Compound	Symmetry	Case	Method	Remark	Result
amorphous Sn0.48Zn0.36Ga0.16Ox	-	-	ML-r²SCAN+rVV10	a learned potential made the glass	density 6.16 g/cc
SrScAlIn3F11	C2/c, No. 15	-	ML-r2SCAN	-	hole eff. mass 2.67 m_e
SrLa2O4	Pnma, No. 62	-	ML-HSE06	-	ε∞ 3.88
Hf2Al6In4C7	P-6m2, No. 187	-	ML-r2SCAN	-	Drude plasma frequency 4.05 eV
ZrCo2/4H-SiC(0001) interface	-	-	ML-r²SCAN with HSE06 band edges	this method failed a lab check	electron Schottky barrier 1.29 eV
KTaO3–Y0.5Bi0.5Sc0.25Lu0.75O3 heterointerface, strained to LaAl0.75Sc0.25O3 (001)	-	-	an ML model of a dielectric-dependent hybrid + spin-orbit coupling	this method failed a lab check	Ev(KTaO3) - Ev(Y0.5Bi0.5Sc0.25Lu0.75O3) -1.47 eV
Ti(0001) on Na2O(111) (antifluorite structure)	-	-	ML-r²SCAN+rVV10 with HSE06 band edges	-	electron Schottky barrier 2.09 eV
C5H6O3	P2_1/c, No. 14	-	ML-HSE06	-	estimated Eg 5.29 eV
In0.75Ga0.25As0.5P0.5/Hg0.6875Zn0.3125S on InP(110)	-	-	ML-HSE06 + spin-orbit coupling	this method failed a lab check	Ev(In0.75Ga0.25As0.5P0.5) - Ev(Hg0.6875Zn0.3125S) 0.53 eV
Y8CuAg2	C2/m	-	ML-r2SCAN	-	Drude plasma frequency 1.78 eV
Cu2Fe2TeSe3	C2, No. 5	-	ML-r²SCAN+rVV10	-	ΔEf -0.26 eV atom⁻¹
Mn2O(PO4)2	Pnma	-	ML-PBEsol+U	-	ε∞ 5.46
Ta5Sb4(201) surface	C2/m, No. 12	-	ML-RPBE	-	RPBE adsorption energy of S -1.41 eV
InAsO4 (indium orthoarsenate)	Cmcm, No. 63	-	ML-r2SCAN	-	B0 84 GPa
Sr3P2 (tristrontium diphosphide)	Ia-3, No. 206	-	ML-r²SCAN+rVV10	-	B0 35.5 GPa
1L-PtS2 on an Al(110) electrode	-	-	ML-r²SCAN+rVV10 with HSE06 band edges	this method failed a lab check	electron Schottky barrier 0.97 eV
FeIr2P2	I4/mmm, No. 139	Fe vacancy migration, path: the easiest	ML-r²SCAN on a learned potential's paths	-	migration barrier Em 2.38 eV
R-3m RbYS2(0001) on Pm-3m BaSnO3(100)	-	-	ML-r²SCAN+rVV10	this method failed a lab check	work of separation W_sep 0.50 J m-2
RbGdP4O12	P21/c	-	ML-r2SCAN	-	electronic part of the relative permittivity at the r²SCAN level 2.59
Zr3TlV3Cu8Mo9O49(010) surface	Pna2_1, No. 33	-	an ML model of the study of adsorption in HSE06 (starting from r²SCAN's structures)	-	energy of adsorption of NH3 from the Heyd–Scuseria–Ernzerhof (HSE06) functional -1.25 eV
B-ended VB2(0001) covered by Cd(0001)	-	-	ML-r²SCAN+rVV10	this method failed a lab check	work of separation W_sep 1.68 J m-2
CaCdAlSiP	P3m1, No. 156	-	ML-r2SCAN	-	electronic part of the relative permittivity at the r²SCAN level 12.6
La0.6P0.4O1.5 deposited on 1L-WS2	-	-	ML-r²SCAN with hybrid band edges	a learned potential made the glass; this method failed a lab check	conduction band offset (La0.6P0.4O1.5 minus WS2) 3.42 eV
MgZnSe2	I-42d	I on Se's site	an ML model of the study of a defect (r²SCAN+rVV10, against HSE06's band edges, with one trapped carrier's self-interaction removed)	further charges may be stable	defect formation energy (DFE) with EF at the center of the band gap, under defect-favoring growth conditions 0.48 eV